# Surrogate-model predictions (not first-principles results)

Crystal	Space group	Functional	E_ads(S) from RPBE [eV]
FeMo3S8(01-12) slab	P3m1	ML-RPBE	-0.43